Machine-learning estimates, not calculations

## ZB InP, P on the In site paired with a Cu interstitial
ML-HSE06 results
binding energy (positive if they attract) (between neutral defects): 0.72 eV

## β-Ga2O3, substitutional nickel on the gallium sublattice beside magnesium on the gallium site
ML-estimated HSE06 results
binding energy (positive if they attract) (Mg_Ga(0) + Ni_Ga(+1) → Mg_Ga–Ni_Ga(+1)): 0.4 eV

## 4H-SiC, complex of substitutional Br on the Si site and a single N atom replacing C at nearest-neighbour separation
surrogate HSE06 results
binding energy (positive if they attract) (Br_Si(0) + N_C(+1) → Br_Si–N_C(+1)): 1.14 eV

## 2H-WSe2, Mg on W's site next to interstitial Cr
surrogate HSE06 results
complex binding energy with E_F at the valence band's top: 1.31 eV